Read every value below as a machine-learned estimate of what the stated method would give, not as a calculation or measurement. Some random noise has been added.

For the E$_{bind}$ (energy released on pairing) for neutral defects for Au on Ge's site next to O on Ge's site in diamond-cubic Ge (Fd-3m), the ML-estimated hybrid DFT (HSE06) value is about 1.4 eV.
For a pair made of vanadium at the silicon position and chromium at the germanium position in zinc-blende SiGe (F-43m, atomically ordered alloy), the association energy for neutral defects (positive = bound) at the ML-estimated hybrid DFT (HSE06) level of theory is about 2.6 eV.
Here the binding energy (positive if they attract) (between neutral defects) for a pair made of N in an interstitial position and substitutional Bi (N_i–Bi_Ge) in diamond-cubic Ge (Fd-3m) is given by ML-estimated hybrid DFT (HSE06) as 0.8 eV.
The entry for a nearest-neighbor C_i–Fe_Ge pair in zinc-blende Si0.5Ge0.5 (an ordered alloy) records the ML-estimated hybrid DFT (HSE06) binding energy Eb (positive = bound) for neutral defects as 2.0 eV.
For the incremental interstitial binding energy of an extra Al atom between lattice sites attached to the C4V complex in diamond-cubic Ge (Fd-3m) (remark: all defects neutral), ML-estimated hybrid DFT (HSE06) yields about 5.8 eV.
Next is the defect in Si-I made by adding an interstitial S atom to the vacancy-dopant cluster InV, where ML-estimated hybrid DFT (HSE06) puts the incremental binding energy (separate cluster and interstitial minus the combined complex, all neutral) at 4.6 eV.
With the ML-estimated hybrid DFT (HSE06) functional, the interstitial trapping energy for interstitial Zn bound to a complex of one vacancy and four Sn on adjoining lattice sites in α-germanium (remark: all defects neutral) works out to 2.33 eV.
